# ML estimates for possibly hypothetical materials

When a Sn atom occupying a Bi lattice site in Bi2O5Se (Aem2) (under the most favorable growth conditions for the defect) is calculated with ML-r2SCAN+rVV10 with HSE06 band edges (remark: further charges may be stable), the formation energy with the Fermi level at midgap is 1.49 eV. When the (100) face of magnesium oxide (MgO) is calculated with ML-r2SCAN meta-GGA, the γ_surf is 1.06 J/m^2. When glassy Ni12Ge74Si14 is calculated with ML-r2SCAN meta-GGA (remark: a learned potential made the glass; the modulus is about 15% above a fully relaxed glass's), the Young's modulus is 86 GPa. We ran ML-r2SCAN meta-GGA on O12Se3SiZn(11-20) (R3c) and found that its ionization potential is 8.67 eV.